Estimates, from a fitted model

# ML-estimated band gap [eV]; ML-estimated average atomic volume [Å³]; ML-estimated formation enthalpy per atom [eV/atom]
CuCSNI$_{0.008}$F$_{0.002}$: 3.83, 17.05, 0.16
Mn3HgSb2Se3S4: 1.19, 22.8, -0.56
Sc$_2$TeO$_6$: 4.26, 11.59, -2.78
KZr$_{0.11}$Te$_{1.89}$O$_6$: 1.95, 14.75, -1.43
CsTb$_2$Pb$_2$Br$_{11}$: 3.51, 34.9, -1.69
IrZnGd₂O₆: 1.10, 12.01, -2.54
tetragonal NdTbBr$_2$O$_8$ [I4$_1$/amd]: 4.78, 15.19, -1.54
Mg0.4Zn0.6SiAs2 [I-42d]: 1.84, 22.0, -0.30
YPTe: 0.73, 24.2, -1.31
BaLaAgS3: 2.67, 25.7, -1.91
Tl$_{1.95}$Cu$_{0.05}$SnAs$_2$S$_6$: 1.64, 25.3, -0.34
KYZnTe$_3$: 1.75, 32.9, -1.23
cubic La$_2$HgS$_4$ [I-43d]: 2.25, 24.4, -1.86
Ga$_{1.94}$Au$_{0.06}$CCl$_2$: 2.37, 21.5, -0.70
CaLa$_2$GeSe$_5$: 1.66, 26.0, -1.80
Ba$_2$GeSe$_2$S$_2$: 2.67, 28.9, -1.66
Co$_{0.96}$Mg$_{0.04}$I$_2$O$_6$: 3.62, 14.67, -0.61
AlAgSnS$_4$: 2.32, 23.0, -0.75
Eu$_3$V$_6$Mo$_4$S$_{18}$: 0.34, 18.27, -1.30
Mn$_5$Tl$_4$O$_{12}$: 1.21, 12.40, -1.54
RbTb$_2$AgCl$_4$: 1.64, 27.4, -1.87
AgErS$_2$: 2.50, 22.2, -1.52
Ta$_2$Fe$_{0.5}$Mn$_{0.5}$O$_6$: 2.32, 11.58, -2.82
Na2CaZnSb2: 0.79, 26.5, -0.65
Ti$_{0.69}$Hf$_{1.31}$O$_4$: 3.60, 11.38, -3.60
YbTe2Mn2: 0.98, 25.4, -0.79
SrH$_6$N$_2$O$_7$: 4.26, 10.38, -0.95
CdSbClO$_2$: 3.24, 18.01, -1.40
RbSe$_2$Ga: 2.71, 30.2, -1.12
TaPO$_4$: 3.66, 12.65, -2.78
cubic Cs$_2$MgNiW$_3$O$_{12}$ [P2$_1$3]: 3.31, 15.30, -2.28
monoclinic Bi$_2$Se$_{2.7}$S$_{0.3}$ [C2/m]: 0.48, 28.0, -0.30